Surrogate-model predictions

cubic LuMg(111)/rhombohedral KErTe2(0001) junction by ML-estimated r²SCAN+rVV10 (remark: this method failed a lab check: work of separation) => work of separation 0.7 J/m²
cubic ErMg(110)/cubic Li2AgSb(110) junction by ML-estimated r²SCAN+rVV10 (remark: this method failed a lab check: work of separation) => work of separation 1.7 J/m²
orthorhombic NbB(010)/rhombohedral LaCuO3(11-20) junction by ML-estimated r²SCAN+rVV10 => work of separation 5.4 J/m²
tetragonal NbIr(100)/rhombohedral LaCuO3(10-14) junction by ML-estimated r²SCAN+rVV10 => work of separation 5.6 J/m²
hexagonal V2AlC(0001)/hexagonal Ta5N6(0001) junction by ML-estimated r²SCAN+rVV10 => work of separation 2.8 J/m²
cubic Co(111)/cubic TiW(111) [bcc (111)] junction by ML-estimated r²SCAN+rVV10 => work of separation 4.1 J/m²
P-62m TaN(10-10) on Pm-3m HoHg(111) by ML-estimated r²SCAN+rVV10 => work of separation 3.5 J/m²
Bi(0001) coating on NaTaO3(001) by ML-estimated r²SCAN+rVV10 (remark: this method failed a lab check: a work of adhesion's change between two substrates) => work of separation 0.3 J/m²
cubic SrSe(100)/cubic Li2Se(111) junction by ML-estimated r²SCAN+rVV10 => work of separation 0.4 J/m²
trigonal Ta2C(10-10)/cubic ScSe(100) junction by ML-estimated r²SCAN+rVV10 => work of separation 2.8 J/m²
tetragonal La2BiO2(103)/orthorhombic Y3Ge4(001) junction by ML-estimated r²SCAN+rVV10 => work of separation 1.3 J/m²
cubic Cr3Si(111)/cubic VIr3(111) junction by ML-estimated r²SCAN+rVV10 => work of separation 5.2 J/m²